ML estimates for possibly hypothetical materials (not first-principles results)

- Pr2O3 [R-3c]: ML-DFT-r2SCAN optical dielectric constant 4.16
- CdInSnMoO6 [R3]: ML-DFT-HSE06 optical dielectric constant 4.67
- Na4OsH6 [R-3c]: ML-DFT-r2SCAN optical dielectric constant 3.49
- triclinic MnP2O7 [No. 2]: ML-DFT-HSE06 optical dielectric constant 3.61